Machine-learning estimates for real and hypothetical materials (not first-principles results):

We ran ML-r2SCAN with HSE06 band edges on a W vacancy defect (Vac_W) in In2WO7 (C2/c) (in the growth that favours it most) (remark: further charges may be stable) and found that its ΔHf (EF = E_VBM + Eg/2) is 7.50 eV.

We ran an ML model of the study of a defect (r2SCAN, against HSE06's band edges) on a La atom occupying a Sr lattice site (La_Sr) in SrO (Fm-3m) (remark: further charges may be stable) and found that its mid-gap defect formation energy in the most favourable chemical-potential limit is -1.68 eV.

When a F atom occupying an O lattice site (F_O) in Ni2P2O7 (C2/c) (in the growth that favours it most) is calculated with ML-r2SCAN with HSE06 band edges (remark: further charges may be stable), the ΔHf (EF = E_VBM + Eg/2) is 0.92 eV.

When a La atom occupying a Hg lattice site (La_Hg) in Mg2HgZnSe4 (I-42m) (in the growth that favours it most) is calculated with ML-r2SCAN+rVV10 with HSE06 band edges (remark: further charges may be stable), the ΔHf (EF = E_VBM + Eg/2) is 1.27 eV.

We ran ML-r2SCAN with HSE06 band edges on a Cu atom occupying a Cd lattice site (Cu_Cd) in Cd2GeSiSb4 (I-4) (in the growth that favours it most) (remark: further charges may be stable) and found that its ΔHf (EF = E_VBM + Eg/2) is 0.33 eV.

We ran ML-r2SCAN with HSE06 band edges on Ag at an interstitial site (Ag_i) in Na5YHAuO4 (P-1) (in the growth that favours it most) (remark: further charges may be stable) and found that its ΔHf (EF = E_VBM + Eg/2) is 1.97 eV.

When a Bi vacancy defect (Vac_Bi) in Sn2BiO4 (P1) (in the growth that favours it most) is calculated with ML-r2SCAN with HSE06 band edges (remark: further charges may be stable), the ΔHf (EF = E_VBM + Eg/2) is 1.02 eV.

When a Cl atom occupying an O lattice site (Cl_O) in HfOS (P213) (in the growth that favours it most) is calculated with ML-r2SCAN with HSE06 band edges (remark: further charges may be stable), the ΔHf (EF = E_VBM + Eg/2) is 1.47 eV.

When a Cl atom occupying an O lattice site (Cl_O) in RbPO3 (P-1) (in the growth that favours it most) is calculated with ML-r2SCAN with HSE06 band edges (remark: further charges may be stable), the ΔHf (EF = E_VBM + Eg/2) is 1.74 eV.

We ran ML-r2SCAN with HSE06 band edges on Hf on Sc's site in Sc2Se3 (C2/m) (in the growth that favours it most) (remark: further charges may be stable) and found that its ΔHf (EF = E_VBM + Eg/2) is -0.65 eV.

We ran ML-r2SCAN with HSE06 band edges on a Mn atom occupying an O lattice site (Mn_O) in NaVO2F2 (P21) (in the growth that favours it most) (remark: further charges may be stable) and found that its ΔHf (EF = E_VBM + Eg/2) is 0.36 eV.

When S on Te's site in Cu2AlSiTe2S2 (C2) (in the growth that favours it most) is calculated with ML-r2SCAN with HSE06 band edges (remark: further charges may be stable), the ΔHf (EF = E_VBM + Eg/2) is 0.14 eV.